Estimates, from a fitted model

compound | ML-estimated melting temperature [K]
Pb2Re6S11 is 1366
CeAl6 is 1497
dititanium carbide is 2515
Tl3LaCl6 is 753
Y6Ge3Sb2O20 is 2009
CeF6Li2 (P42/mnm) is 939
Cs2Si(AsS3)2 is 777
Tl3NdBr6 (Fm-3m) is 756
LaS3 is 1436
LiMoCl7 is 450
YN6 (P63/mmc) is 853
I4Pb is 518
Rb3SmCl6 is 1065
Tl3SbO3 is 760
Rb2NaHoCl6 is 1042
LuC is 2609
ScNiAl is 1584
SrB4S7 is 1198
Fe2Ga is 1352
Hf0.8Si0.2S0.94 (Fm-3m) is 2109
TaC0.846Si0.094 is 3234
Sr2Mg(SO3)2 is 1301
Cs10Co3Cl16 is 803
K9Co7F24 is 1194